Estimates, from a fitted model

For each compound: ML-estimated thermal conductivity k [W m⁻¹ K⁻¹]; ML-estimated ΔH_f [eV per atom]; ML-estimated highest Γ-point phonon frequency [cm⁻¹]; ML-estimated bulk modulus K [GPa]
LiY₀.₉₉Er₀.₀₁F₄ | 5.6 -4.1 460 81
Sr₂YBiO₆ | 2.49 -2.7 675 128
CaO2 | 5.5 -2.3 897 109
Tl₉InTe₆ | 0.384 -0.31 135 23.9
KW₂AuO₈ | 2.17 -1.8 951 66
Cd₀.₈₃Zn₀.₁₇Te | 2.34 -0.52 173 42.2
MoS₃ (molybdenum(VI) sulfide) (P4̄2₁c, #114) | 7.7 -0.62 554 31.4
In2Mo3N6O27 | 1.60 -0.9 1606 19.4
Sm₃TaO₇ | 1.18 -3.7 824 143
Zn5P3Pb4O14F5 | 1.18 -2.2 1096 74
Ca₂.₉₅₈Dy₁.₉₄Sc₀.₀₈₉₁Mn₀.₀₀₃In₀.₀₀₉₉Ge₃O₁₂ | 3.45 -3.0 823 121
LaPtSb₂ (P4/nmm, #129) | 8.7 -1.0 165 88
Co₂NbCrO₆ | 2.96 -2.1 769 175
NaCoSe₂ | 2.82 -0.71 256 53
KAgS | 1.07 -0.79 227 32.6
YGe2HO6 | 3.51 -2.4 1647 109
Rb2NiH2C4N4O (P61) | 1.41 -0.33 3064 20.1
Li₀.₈₆AlAg₀.₁₄Se₂ | 1.89 -1.2 440 39.9
Tl₃PS₃ | 0.451 -0.39 468 21.0
Cs0.57Rb0.43GaS2 | 1.19 -1.3 414 25.5
Sc₀.₂In₀.₈N | 18.0 -0.47 637 136
TiSn | 4.42 -0.43 272 101
Sr₅GeBr₆O₄ | 0.96 -2.6 584 39.2
LiFeSe₂ | 4.44 -0.76 331 32.9
Na₀.₉₆Rb₀.₀₄F | 9.3 -3.0 273 46.3
CeGa10Ag2S18 | 1.35 -1.0 417 46.5
EuPd₅As₃ | 8.5 -0.69 245 113
Ba₅Al₂Sb₆ (Pbam, #55) | 0.95 -1.0 258 33.8
YRhPt (F4̄3m, #216) | 14.7 -0.9 236 164
Tb₂As₇Rh₁₂ | 5.7 -0.73 292 174
RbZnCrClO4 (P21/c) | 1.60 -1.8 942 24.3